compound; symmetry; case; method; remark; result
rhombohedral S6 Sr2 Ta1 Y1; R-3m, #166; -; ML-r2SCAN+rVV10; -; electron effective mass 0.40 m_e
SnPdPtS; F-43m; -; ML-DFT-r2SCAN; -; bulk modulus 116 GPa
Cs2TlAsF6; Fm-3m; Sn on Tl's site; ML-DD-RSH-CAM; further charges may be stable; transition level above valence band (0/-1) 3.74 eV
amorphous tantalum niobium bismuth oxide (Ta0.69Nb0.21Bi0.1O2.4); -; -; ML-r2SCAN with HSE06's shift; "a learned potential made the glass; this method failed a lab check"; predicted Tauc gap 4.33 eV
tetragonal Ga1 Hg1 S2; I-42d, #122; 300 K; ML-DFT-r2SCAN; -; isotopically pure lattice thermal conductivity 0.73 W/(m K)
GaAs0.75P0.25/GaAs0.5P0.5 on GaAs(001); -; -; ML-HSE06 + SOC; this method failed a lab check; electron barrier from the first layer into the second 0.13 eV
triclinic Cr28 F34 N4 O2; P-1, #2; -; ML-r2SCAN+rVV10; -; hole mass 17.9 m_e
tetragonal ordered BeSe0.25S0.75; I-42m, #121; (102) facet; ML-DFT-r2SCAN; -; ionization potential 6.55 eV